Estimates for ideal, clean interfaces

According to ML-r2SCAN+rVV10, cubic CoSi (100) on tetragonal Nb$_{3}$Si$_{2}$ (100) has a work per unit area to separate the interface into two free surfaces of 3.7 J/m2.
At the ML-r2SCAN+rVV10 level, fcc Au (110) on orthorhombic Ca$_{2}$SnO$_{4}$ (010) (remark: this method failed a lab check: work of separation) shows a work per unit area to separate the interface into two free surfaces of 1.3 J/m2.
At the ML-r2SCAN+rVV10 level, Ag (001) on fluorite-type CdF$_{2}$ (110) (remark: this method failed a lab check: a work of adhesion's change between two substrates) shows a reversible work per unit area to separate the interface into two free surfaces of 0.9 J/m2.
At the ML-r2SCAN+rVV10 level, Cmcm Fe3Al2Si4(010) on Fm-3m Pb(100) shows a work per unit area to separate the interface into two free surfaces of 1.7 J/m2.
According to ML-r2SCAN+rVV10, monoclinic TaSb$_{2}$ (001) on orthorhombic AlGaN$_{2}$ (100) [wurtzite (11-20)] (remark: this method failed a lab check: work of separation) has a work per unit area to separate the interface into two free surfaces of 2.2 J/m2.
At the ML-r2SCAN+rVV10 level, hexagonal V$_{2}$AlC (0001) on rhombohedral In$_{6}$WO$_{12}$ (0001) (remark: this method failed a lab check: work of separation) shows a work per unit area to separate the interface into two free surfaces of 3.3 J/m2.
According to ML-r2SCAN+rVV10, Fm-3m TbTe(100) on R3m GeTe(11-20) (remark: this method failed a lab check: work of separation) has a work per unit area to separate the interface into two free surfaces of 0.8 J/m2.
At the ML-r2SCAN+rVV10 level, C2/m TaAs2(10-1) on C2/m MgV2O6(10-1) (remark: this method failed a lab check: work of separation) shows a work per unit area to separate the interface into two free surfaces of 0.8 J/m2.
According to ML-r2SCAN+rVV10, Pm-3m FeRh(111) on Fm-3m SrCl2(111) (remark: this method failed a lab check: work of separation) has a work per unit area to separate the interface into two free surfaces of 0.7 J/m2.
According to ML-r2SCAN+rVV10, Au(111) on PbWO4(101) (scheelite structure) (remark: this method failed a lab check: a work of adhesion's change between two substrates) has a reversible work per unit area to separate the interface into two free surfaces of 0.6 J/m2.
At the ML-r2SCAN+rVV10 level, orthorhombic SrSnO$_{3}$ (010) on rock-salt MgO (100) shows a work per unit area to separate the interface into two free surfaces of 2.4 J/m2.
At the ML-r2SCAN+rVV10 level, hexagonal NiSb (10$\bar{1}$1) on rhombohedral Bi$_{4}$Se$_{3}$ (0001) shows a work per unit area to separate the interface into two free surfaces of 1.1 J/m2.